Estimated by a model fitted to DFT

thallium (0001)/C-terminated ditungsten carbide (110)
functional: ML-estimated r2SCAN+rVV10
remark: this method has passed no lab check, and failed one on pairs that react
W_sep: 1.52 J/m²

hexagonal LiPd (10-10)/silica (100) [P41212]
functional: ML-estimated r2SCAN+rVV10
remark: this method failed a lab check: work of separation
W_sep: 2.81 J/m²

tetragonal copper dialuminide (110)/tetragonal Ba2ZnN2 (001)
functional: ML-estimated r2SCAN+rVV10
remark: this method failed a lab check: work of separation
W_sep: 1.55 J/m²

cubic yttrium dodecaboride (111)/cubic silver chloride (100)
functional: ML-estimated r2SCAN+rVV10
remark: this method failed a lab check: work of separation
W_sep: 1.2 J/m²

Pm-3m BaSnO3(100) on Pmc21 AlGaN2(100) [wurtzite (11-20)]
functional: ML-estimated r2SCAN+rVV10
W_sep: 2.17 J/m²

orthorhombic Cu2SnTe3 (010)/orthorhombic LaRh (111)
functional: ML-estimated r2SCAN+rVV10
W_sep: 1.83 J/m²

oP10-CrB4 (001)/hexagonal Ta3AlC2 (0001)
functional: ML-estimated r2SCAN+rVV10
W_sep: 5.47 J/m²

rhodium (111)/Si-terminated cobalt monosilicide (111)
functional: ML-estimated r2SCAN+rVV10
remark: this method has passed no lab check, and failed one on pairs that react
W_sep: 4.32 J/m²